Estimated by a model fitted to DFT

Pt(001)/CoSi(110) by ML-r2SCAN+rVV10 (remark: this method has passed no lab check, and failed one on pairs that react) => interfacial work of separation 4.2 J/m²
tetragonal CuAl₂(110)/rhombohedral Ca₂PI(0001) by ML-r2SCAN+rVV10 (remark: this method failed a lab check: work of separation) => interfacial work of separation 0.3 J/m²
hexagonal Tc(0001)/cubic BaZrO₃(100) by ML-r2SCAN+rVV10 (remark: this method failed a lab check: work of separation) => interfacial work of separation 1.5 J/m²
Au(111) on TaB(101) (CrB structure) by ML-r2SCAN+rVV10 (remark: this method has passed no lab check, and failed one on pairs that react) => interfacial work of separation 2.9 J/m²
tetragonal TiAl(101)/orthorhombic CsS(101) by ML-r2SCAN+rVV10 (remark: this method failed a lab check: work of separation) => interfacial work of separation 2.4 J/m²
P63/mcm Zr5Al3C(0001) on P-421m BaS3(100) by ML-r2SCAN+rVV10 (remark: this method failed a lab check: work of separation) => interfacial work of separation 3.5 J/m²
tetragonal CoPt(101)/tetragonal YSi₂(101) by ML-r2SCAN+rVV10 => interfacial work of separation 3.4 J/m²
cubic YbHg(100)/tetragonal Mo₅Ge₃(100) by ML-r2SCAN+rVV10 => interfacial work of separation 2.6 J/m²
P63/mmc WSe2(0001) on Fm-3m GeTe(111) by ML-r2SCAN+rVV10 => interfacial work of separation 0.3 J/m²
cubic Si(100)/orthorhombic As₂O₅(100) by ML-r2SCAN+rVV10 => interfacial work of separation 2.9 J/m²
P63/mmc Os(10-10) on I-42d ZnGeP2(100) by ML-r2SCAN+rVV10 (remark: this method failed a lab check: work of separation) => interfacial work of separation 3 J/m²
tetragonal NbGa₃(112)/monoclinic HfS₃(001) by ML-r2SCAN+rVV10 (remark: this method failed a lab check: work of separation) => interfacial work of separation 0.8 J/m²
Pca21 ZrO2(100) on Pnma La2TiO5(100) by ML-r2SCAN+rVV10 => interfacial work of separation 1.9 J/m²
cubic Mo(100)/cubic MgAu(110) by ML-r2SCAN+rVV10 => interfacial work of separation 2.8 J/m²
cubic Cu(110)/hexagonal ThNi₂(0001) by ML-r2SCAN+rVV10 => interfacial work of separation 3.8 J/m²
Cu(001)/Al-terminated Nb₂AlC(0001) by ML-r2SCAN+rVV10 (remark: this method has passed no lab check, and failed one on pairs that react) => interfacial work of separation 3.7 J/m²
hexagonal AuSn(101̄0)/GaSe(0001) (P6₃/mmc) by ML-r2SCAN+rVV10 (remark: this method failed a lab check: work of separation) => interfacial work of separation 0.3 J/m²
P6/mmm ThNi2(10-10) on Im-3 IrP3(110) by ML-r2SCAN+rVV10 (remark: this method failed a lab check: work of separation) => interfacial work of separation 4.1 J/m²
cubic ErMg(100)/tetragonal TiAlN₂(110) [rock salt (100)] by ML-r2SCAN+rVV10 => interfacial work of separation 2.1 J/m²
cubic Fe₃O₄(100)/cubic PbSe(100) by ML-r2SCAN+rVV10 (remark: this method failed a lab check: work of separation) => interfacial work of separation 1.1 J/m²
Pm-3m Fe4N(110) on Pnma YScO3(100) by ML-r2SCAN+rVV10 (remark: this method failed a lab check: work of separation) => interfacial work of separation 2.1 J/m²
tetragonal PdHg(101)/orthorhombic BaPd(010) by ML-r2SCAN+rVV10 => interfacial work of separation 1.5 J/m²
hexagonal YGa₂(101̄1)/tetragonal AlInP₂(100) [zincblende (110)] by ML-r2SCAN+rVV10 (remark: this method failed a lab check: work of separation) => interfacial work of separation 1.5 J/m²
tetragonal In(001)/TaN(101̄0) (P6̄m2) by ML-r2SCAN+rVV10 => interfacial work of separation 1.1 J/m²